In place of calculations or measurements, all entries below give a machine-learned model's estimate of what the named method would yield. Some random noise has been added.

Going by ML-predicted r2SCAN, the interfacial segregation energy (energy at the preferred interface site, taking the semiconductor interior as zero) for Co at an interstitial site at the interface of Pt3Ga on Si(001) (remark: an idealized interface) should be about -1.7 eV.
We report the ML-predicted r2SCAN best-site segregation energy (interface minus semiconductor interior) for an interface between amorphous Al2Ti2O7 and Si(001) containing a single B interstitial (remark: an idealized interface; a learned potential made the glass) as -2.43 eV.
Within ML-predicted HSE06, the binding energy (separated minus paired, all defects neutral) for the N interstitial adjacent to a vacant In site in zinc-blende InP comes to about 2.1 eV.
Note that the ML-predicted r2SCAN segregation energy (negative when the best interface site is more stable than a site inside the semiconductor) for the As_Si substitutional defect at the buried interface of Gd (hcp)-covered Si(001) (remark: an idealized interface) is -2.39 eV.
The interfacial work of separation (both surfaces relaxed, impurity retained by the one that binds it more strongly) for Pd(111) on ZrO2(101) (tetragonal zirconia structure) with 4.4 C atoms per square nanometre where the two meet (remark: this method failed a lab check: a work of adhesion's change between two substrates), according to ML-predicted r2SCAN+rVV10, is about 1.27 J/m².
The defect-pair binding energy (all species neutral, positive for attraction) for the F_Se substitutional defect with Ti at a site normally held by Mo as its nearest neighbour in monolayer MoSe2, according to ML-predicted HSE06, is about 2.0 eV.
For a system consisting of Cd(0001) on B-ended Mo2B(001) (CuAl2 structure) with C impurities at 1.1e15 cm⁻² where the two meet (remark: this method has passed no lab check, and failed one on pairs that react), the ML-predicted r2SCAN+rVV10 relaxed adhesion energy (work per area to split the interface, minimized over which surface keeps the impurity) is 0.89 J/m2.
ML-predicted r2SCAN+rVV10 relaxed work of separation for the Pb(111)-on-B-ended aluminium diboride-type TaB2(0001) interface carrying B impurities at 1.3e15 cm⁻² (remark: this method has passed no lab check, and failed one on pairs that react): about 1.5 J/m2.
With ML-predicted r2SCAN, the film-substrate work of separation (including relaxation, with the impurity remaining on the surface where it is more stable) for a layer of Sn(100) on a substrate of LaOBr(001) (matlockite structure) with 2.9 atoms/nm² of Al sandwiched between them (remark: not checked against measurements) is about 0.03 J/m2.
With exchange and correlation described by ML-predicted r2SCAN, the work of separation after relaxation for a layer of Cd(0001) on a substrate of TiO2-ended BaTiO3(001) (cubic perovskite structure) with H impurities at 1.1e15 cm⁻² sandwiched between them (remark: not checked against measurements) is 0.21 J/m2.
The ML-predicted r2SCAN functional places the bulk-to-interface transfer energy (dopant energy at the best interface site minus that in the semiconductor) for substitutional Bi on the Si site at the junction of Cr3Si and Si(001) (remark: an idealized interface) at -0.7 eV.
As for a vacant site bordered by three In and one Ga in substitutional positions in germanium, the total association energy (energy released when the vacancy and all dopants come together, all species neutral) with ML-predicted HSE06 comes out at 3.9 eV.
